1. iridium tin selenide Ir6SnSe [I4mm]: ML-r2SCAN total magnetic moment per atom 0.000 μB/atom
2. magnesium silicide Mg15Si [P-6m2]: ML-r²SCAN+rVV10 total magnetic moment per atom 0.000 μB/atom
3. La-Ru-Zn compound La3Ru3Zn8 [Immm]: ML-r2SCAN total magnetic moment per atom 0.002 μB/atom
4. Li7Ti2V7Fe14SiPt14 [P-3m1]: ML-r2SCAN total magnetic moment per atom 0.184 μB/atom
5. Mg-Al compound Mg5Al3 [P6_3/mcm]: ML-r2SCAN total magnetic moment per atom 0.000 μB/atom
6. Ti-Cr-Y compound TiCr2Y [Pmma]: ML-r2SCAN total magnetic moment per atom 0.001 μB/atom
7. As9Rh7 [Pm-3m]: ML-r2SCAN total magnetic moment per atom 0.000 μB/atom
8. Cs2Pd3 [R-3m]: ML-r²SCAN+rVV10 total magnetic moment per atom 0.000 μB/atom